Estimates for ideal, clean interfaces

Calculations on a film of orthorhombic HfSi(001) on hexagonal ZnS(0001)A with ML-predicted r²SCAN+rVV10 (remark: this method failed a lab check: work of separation) yield a work of separation W$_{sep}$ of 1.44 J m⁻².